# Approximate values from a learned model for known or invented materials

With ML-r²SCAN+rVV10 with HSE06 band edges, we obtain for Fm-3m CoSi2(111) on P63/mmc MoS2(0001) (remark: this method failed a lab check) a Φ_Bn of 0.85 eV.
With ML-r²SCAN+rVV10 with HSE06 band edges, we obtain for P213 PdGa(111) on Cc Cu2SnS3(010) (remark: this method failed a lab check) a Φ_Bn of 0.05 eV.
With ML-r²SCAN+rVV10 with HSE06 band edges, we obtain for tetragonal CuAu (110)/trigonal lanthanum oxysulfide (0001) (remark: this method failed a lab check) a Φ_Bn of 1.81 eV.
With ML-r²SCAN+rVV10 with HSE06 band edges, we obtain for cubic LaMg2 (111)/cubic strontium oxide (100), coincidence cell 2 (remark: this method failed a lab check) a Φ_Bn of 0.63 eV.
Calculations on cubic LuIr2 (111)/cubic silver chloride (100) with ML-r²SCAN+rVV10 with HSE06 band edges (remark: this method failed a lab check) yield a Φ_Bn of 0.46 eV.
With ML-r²SCAN+rVV10 with HSE06 band edges, we obtain for tungsten (100) [Im-3m]/orthorhombic silver metasilicate (010) (remark: this method failed a lab check) a Φ_Bn of 0.36 eV.
Calculations on cubic silver (111)/cubic lead selenide (111) with ML-r²SCAN+rVV10 with HSE06 band edges (remark: this method failed a lab check) yield a Φ_Bn of -0.02 eV.
Calculations on cubic titanium nitride (100)/tetragonal AlInP2 (001) [zincblende (100)] with ML-r²SCAN+rVV10 with HSE06 band edges (remark: this method failed a lab check) yield a Φ_Bn of 0.94 eV.
With ML-r²SCAN+rVV10 with HSE06 band edges, we obtain for Pm-3m YPd3(111) on F-43m AlP(110) (remark: this method failed a lab check) a Φ_Bn of 0.80 eV.
Calculations on cubic copper (110)/cubic bismuth orthosilicate (110) with ML-r²SCAN+rVV10 with HSE06 band edges (remark: this method failed a lab check) yield a Φ_Bn of 2.01 eV.
With ML-r²SCAN+rVV10 with HSE06 band edges, we obtain for Fd-3m LuIr2(110) on P-3m1 CaMg2As2(0001) (remark: this method failed a lab check) a Φ_Bn of 0.86 eV.
With ML-r²SCAN+rVV10 with HSE06 band edges, we obtain for Cmcm Zr3AlN(001) on Fm-3m Li3Sb(110) (remark: this method failed a lab check) a Φ_Bn of 0.31 eV.
Calculations on hexagonal thallium (0001)/cubic cesium bromide (110) with ML-r²SCAN+rVV10 with HSE06 band edges (remark: this method failed a lab check) yield a Φ_Bn of 2.45 eV.
With ML-r²SCAN+rVV10 with HSE06 band edges, we obtain for cubic ZrW2 (110)/cubic boron arsenide (111)A, coincidence cell 3 (remark: this method failed a lab check) a Φ_Bn of 0.95 eV.
Calculations on orthorhombic Nb5B6 (010)/cubic Na3OCl (110) with ML-r²SCAN+rVV10 with HSE06 band edges (remark: this method failed a lab check) yield a Φ_Bn of 0.19 eV.
With ML-r²SCAN+rVV10 with HSE06 band edges, we obtain for cubic NdPt2 (110)/rhombohedral boron suboxide (10-11) (remark: this method failed a lab check; 4f levels left out) a Φ_Bn of 1.47 eV.